Estimated by a model fitted to DFT

- anatase TiO2, interstitial Cl in the first coordination shell of the N interstitial: ML-estimated HSE06 (remark: shallow levels aren't counted) +2/+1 thermodynamic level (from VBM) 2.27 eV
- HfZrO4 in Pc, Mg on the Hf site next to interstitial Co, an ordered alloy: estimated HSE06 (remark: shallow levels aren't counted) (+1/0) level measured from the valence band maximum 2 eV
- quartz (SiO2) in P3221, Cr_i interstitial paired with an O_i interstitial: ML-predicted HSE06 (remark: shallow levels aren't counted) +1/0 level, VBM-referenced 3.11 eV
- monoclinic ZrO2, 1NN complex of O at an interstitial site with an extra Cr atom between lattice sites: ML-predicted HSE06 (remark: shallow levels aren't counted) transition level above valence band (+4/+3) 0.41 eV